{"formula": "triclinic La3O9Te2", "sg": "P-1", "xc": "ML-r2SCAN", "maximum IR mode intensity [km/mol]": 1412}
{"formula": "monoclinic Cr3Mn3O8", "sg": "C2/m", "xc": "ML-r2SCAN+U and HSE06", "maximum IR mode intensity [km/mol]": 2018}
{"formula": "tetragonal CuGaGe2Te4", "sg": "I-42m", "xc": "ML-r2SCAN+rVV10 and r2SCAN", "maximum IR mode intensity [km/mol]": 519}
{"formula": "rhombohedral Ca2Cr2InMoO11", "sg": "R3m", "xc": "ML-r2SCAN+U and HSE06", "maximum IR mode intensity [km/mol]": 4157}
{"formula": "orthorhombic In4Mg8NiS18Zn3", "sg": "P2_12_12_1", "xc": "ML-r2SCAN+rVV10 and PBEsol+U", "maximum IR mode intensity [km/mol]": 1248}
{"formula": "Na2LaBO4", "sg": "I-4", "xc": "ML-r2SCAN", "maximum IR mode intensity [km/mol]": 2200}
{"formula": "orthorhombic BaO7SrV2", "sg": "Pnma", "xc": "ML-r2SCAN", "maximum IR mode intensity [km/mol]": 1689}
{"formula": "monoclinic AgBa2NbO6", "sg": "C2/m", "xc": "ML-r2SCAN and HSE06", "maximum IR mode intensity [km/mol]": 3134}
{"formula": "orthorhombic Ba2O4V", "sg": "Pnma", "xc": "ML-r2SCAN+U", "maximum IR mode intensity [km/mol]": 1222}
{"formula": "tetragonal Ag2CaF2Se2Sr", "sg": "P4mm", "xc": "ML-r2SCAN", "maximum IR mode intensity [km/mol]": 699}
{"formula": "orthorhombic C2O3", "sg": "P2_12_12_1", "xc": "ML-r2SCAN+rVV10 and r2SCAN", "maximum IR mode intensity [km/mol]": 1052}
{"formula": "trigonal AsLiO6Te", "sg": "P-31c", "xc": "ML-r2SCAN", "maximum IR mode intensity [km/mol]": 2179}
{"formula": "MnRuF6", "sg": "R-3", "xc": "ML-r2SCAN and HSE06", "maximum IR mode intensity [km/mol]": 1278}
{"formula": "tetragonal B18CdMg2S8Zn2", "sg": "I-4m2", "xc": "ML-r2SCAN+rVV10 and r2SCAN", "maximum IR mode intensity [km/mol]": 1956}
{"formula": "orthorhombic In3Nb11O36Sn4", "sg": "Pmmm", "xc": "ML-r2SCAN", "maximum IR mode intensity [km/mol]": 6673}
{"formula": "tetragonal O6SnSr2Ti", "sg": "P4mm", "xc": "ML-r2SCAN", "maximum IR mode intensity [km/mol]": 3233}
{"formula": "orthorhombic F5GaNa2", "sg": "P2_12_12_1", "xc": "ML-r2SCAN", "maximum IR mode intensity [km/mol]": 175}
{"formula": "triclinic Ba2O25Ra3Ti10", "sg": "P-1", "xc": "ML-r2SCAN", "maximum IR mode intensity [km/mol]": 5339}
{"formula": "Rb2NaInAs2", "sg": "Ibam", "xc": "ML-r2SCAN+rVV10 and r2SCAN", "maximum IR mode intensity [km/mol]": 313}
{"formula": "trigonal O6PtRaTe", "sg": "P312", "xc": "ML-r2SCAN", "maximum IR mode intensity [km/mol]": 2535}
{"formula": "tetragonal BaGd2O5Zn", "sg": "I4/mcm", "xc": "ML-r2SCAN", "maximum IR mode intensity [km/mol]": 1768}
{"formula": "tetragonal GeMgNa2Te4", "sg": "I-42m", "xc": "ML-r2SCAN+rVV10 and r2SCAN", "maximum IR mode intensity [km/mol]": 498}
{"formula": "rhombohedral GaNdO3", "sg": "R-3", "xc": "ML-r2SCAN", "maximum IR mode intensity [km/mol]": 1385}
{"formula": "cubic Ge4N12P6Te", "sg": "I-43m", "xc": "ML-r2SCAN", "maximum IR mode intensity [km/mol]": 13139}